Estimated by a model fitted to DFT

| crystal | symmetry | system | theory | remark | ε(+3/+2) above the valence band maximum [eV] |
|---|---|---|---|---|---|
| monoclinic HfO2 | P21/c | Br_O-Sc_Hf complex | estimated HSE06 | shallow levels aren't counted | 0.13 |